ML estimates.

* RhNb₇Cu₄ in P1̄: ML-DFT (r2SCAN) resistivity–mean free path product along the best axis 11.3 ×10⁻¹⁶ Ω m²
* Mo2Ru4GaGe in Fdd2: ML-DFT (r2SCAN) resistivity–mean free path product along the best axis 10.3 ×10⁻¹⁶ Ω m²
* La₇Pt₂Au₂ in P3m1: ML-DFT (r2SCAN) resistivity–mean free path product along the best axis 27.1 ×10⁻¹⁶ Ω m²
* La12P6N in R-3: ML-r2SCAN+rVV10 resistivity–mean free path product along the best axis 39.7 ×10⁻¹⁶ Ω m²
* LaCrSi in I-4m2: ML-DFT (r2SCAN) resistivity–mean free path product along the best axis 36.0 ×10⁻¹⁶ Ω m²
* V₂Ir₉Au in P4/mmm: ML-DFT (r2SCAN) resistivity–mean free path product along the best axis 7.4 ×10⁻¹⁶ Ω m²
* Sc₂Mn₄Li₃O₃ in C2/c: ML-DFT (r2SCAN) resistivity–mean free path product along the best axis 31.7 ×10⁻¹⁶ Ω m²
* Ti₁₀AlSb₆ in P3̄1m: ML-DFT (r2SCAN) resistivity–mean free path product along the best axis 19.3 ×10⁻¹⁶ Ω m²